Estimated by a model fitted to DFT

diamond cubic Si, Fe-Pt pair (Fe$_{i}$–Pt$_{Si}$) / estimated HSE / E$_{bind}$ (Pt$_{Si}$[0] + Fe$_{i}$[+] ⇌ (Pt$_{Si}$-Fe$_{i}$)[+], isolated defects minus complex): 0.71 eV
h-BN [P63/mmc], Br on N's site next to interstitial Co / ML-predicted HSE / E$_{bind}$ (Br$_{N}$[0] + Co$_{i}$[−] ⇌ (Br$_{N}$-Co$_{i}$)[−], isolated defects minus complex): 1.11 eV
rutile GeO$_{2}$, Ni-Ga pair (Ni$_{i}$–Ga$_{O}$) / ML-estimated HSE / E$_{bind}$ (Ga$_{O}$[3+] + Ni$_{i}$[2+] ⇌ (Ga$_{O}$-Ni$_{i}$)[5+], isolated defects minus complex): -1.11 eV
cubic magnesium oxide MgO [Fm-3m, no. 225], Fe-Be pair (FeMg–BeMg) / surrogate HSE / E$_{bind}$ (Be$_{Mg}$[0] + Fe$_{Mg}$[2+] ⇌ (Be$_{Mg}$-Fe$_{Mg}$)[2+], isolated defects minus complex): 0.49 eV
alpha-quartz SiO$_{2}$, Fe-Cu pair (Fe$_{i}$–Cu$_{i}$) / ML-predicted HSE / E$_{bind}$ (Cu$_{i}$[2+] + Fe$_{i}$[2+] ⇌ (Cu$_{i}$-Fe$_{i}$)[4+], isolated defects minus complex): -2.57 eV
baddeleyite-type HfO$_{2}$, Hf-Cu pair (Hf$_{i}$–Cu$_{i}$) / ML-predicted HSE / E$_{bind}$ (Cu$_{i}$[+] + Hf$_{i}$[+] ⇌ (Cu$_{i}$-Hf$_{i}$)[2+], isolated defects minus complex): 0.61 eV
wurtzite GaN [P6$_{3}$mc, no. 186], Co-Ca pair (Co$_{i}$–Ca$_{Ga}$) / ML-HSE / E$_{bind}$ (Fermi level in the middle of the gap, isolated defects minus complex): 1.15 eV
alpha-Al2O3 [R-3c], Cl on O's site next to Sn on Al's site / surrogate HSE / E$_{bind}$ (Fermi level at the conduction band minimum, isolated defects minus complex): 1.06 eV
β-Ga2O3 [C2/m], vacancy of Ga next to interstitial O / ML-predicted HSE / E$_{bind}$ (Va$_{Ga}$[+] + O$_{i}$[+] ⇌ (Va$_{Ga}$-O$_{i}$)[2+], isolated defects minus complex): 1.82 eV